Estimates, from a fitted model

Columns: ML-estimated energy gap [eV]; ML-estimated high-frequency relative permittivity; ML-estimated total thermal conductivity [W/(cm K)]; ML-estimated shear modulus [GPa]; ML-estimated Vickers hardness H_V [GPa]
CaMg$_{1.3}$Zn$_{0.7}$N$_2$ = 2.7 5.2 0.061 76 7.6
NbNdSr$_2$O$_6$ = 3.9 4.29 0.018 63 6.7
Rb2NaAlP2 = 1.9 5.5 0.011 14.3 2.37
WMnSe$_2$O$_8$ = 3.1 4.14 0.017 31.3 3.50
La5B3I2O11 = 4.4 3.85 0.029 33.7 5.1
HgSnAl$_2$Se$_6$ = 1.9 6.8 0.0071 16.6 2.26
Cs2WSe4 = 2.0 4.54 0.0074 5.6 0.81
ReLa$_3$O$_7$ = 1.1 4.90 0.021 59 7.8